Estimates from a network trained on simulations for real and hypothetical materials (not calculations).

ML-r2SCAN run on Sn-doped Co at 600 K finished: grain boundary segregation free energy = -0.65 eV
an ML model of the study of adsorption in HSE06+D4 (starting from r2SCAN's structures) run on GeMgO6Te (P4_2nm), (110) face finished: ΔE_ads of H (HSE06-D4) = -1.99 eV
ML-r2SCAN run on Be2H8LiY (P-3m1) finished: effective mass of holes = 0.91 m_e
an ML model of a dielectric-dependent hybrid + spin-orbit coupling run on β-(In0.125Ga0.875)2O3/β-(Al0.75Ga0.25)2O3 heterostructure, coherently strained to (001)-oriented β-Sc0.25Ga1.75O3 (remark: this method failed a lab check) finished: Ev(β-In0.25Ga1.75O3) - Ev(β-Al1.5Ga0.5O3) = 0.27 eV